Estimated by a model fitted to DFT

compound; method; remark; W_sep [J/m2]
F-43m CuCl(100) on Fm-3m CaF2(110); estimated r2SCAN+rVV10; -; 0.52
Rh(001)/N-terminated TaN(10−12) (tungsten carbide type) interface; estimated r2SCAN+rVV10; this method has passed no lab check, and failed one on pairs that react; 3.04
TiW(110) [bcc (110)]/PdHg(101) stack; estimated r2SCAN+rVV10; -; 3.54
Fd-3m C(100) on R-3c NaNO3(10-14); estimated r2SCAN+rVV10; -; 0.39
MnTe(0001)/MgI2(0001) stack; estimated r2SCAN+rVV10; -; 0.19
Nb3Pt(100)/LaNi2(100) stack; estimated r2SCAN+rVV10; -; 4.04
Co2MnGa(110)/Ba3As2O8(0001) stack; estimated r2SCAN+rVV10; this method failed a lab check: work of separation; 0.43
CaTiO3(010)/KTaO3(110) stack; estimated r2SCAN+rVV10; -; 0.78
monoclinic MoO2(010)/Fe(100) stack; estimated r2SCAN+rVV10; -; 2.23
Fd-3m Bi2Ir2O7(100) on Fm-3m CdO(100); estimated r2SCAN+rVV10; this method failed a lab check: work of separation; 0.97
TiSi2(001) [Fddd]/VNi3(101) stack; estimated r2SCAN+rVV10; -; 4.74
SrH2(100)/RbDyO2(10-14) stack; estimated r2SCAN+rVV10; -; 0.82
Fm-3m NaI(110) on I-42d CuAlSe2(110); estimated r2SCAN+rVV10; -; 0.38
TiSi2(111) [Fddd]/Cu3Ge(001) stack; estimated r2SCAN+rVV10; -; 2.15
Ni3N(10-11)/Y2Si2O7(110) stack; estimated r2SCAN+rVV10; this method failed a lab check: work of separation; 1.7
FeNi(001)/Li3P(10-10) stack; estimated r2SCAN+rVV10; this method failed a lab check: work of separation; 1.35